# Estimates from a network trained on simulations for known or invented materials

IrLa₃Co₂O₉ (space group P3̄m1, #164) by ML-r2SCAN+U shifted to the HSE06 gap -> predicted onset above band gap 0.104 eV
CdMnCr₄Se₈ (space group F4̄3m, #216) by ML-DFT (r2SCAN) -> minimum lattice thermal conductivity 0.648 W/(m K)
Ba₂OS (space group P4/nmm, #129), (101)-oriented surface by ML-r2SCAN+rVV10 -> filled surface states above valence top 0.482 eV
Y₃CuO₆ (space group P1̄, #2) by ML-DFT (r2SCAN) -> cohesive energy with spin-orbit coupling 6.33 eV/atom
Gd₃IrO₆ (space group R3̄, #148), Ca at an interstitial site (Caᵢ) by ML-r2SCAN, against HSE06's band edges -> defect's deepest level, from the nearer band edge 1.53 eV
Sr₂Pt₃Zn₆ (space group P6̄2m, #189) by ML-DFT (r2SCAN) -> interband ε2 (1 eV) 35.7
Os5Mo (space group Cmmm) by ML-DFT (r2SCAN) -> mean interband ε2 from 800 to 2500 nm 46.4
BaPdF₆ (space group R3̄m, #166) by ML-DFT (r2SCAN) -> predicted gap slope with log volume -0.16 eV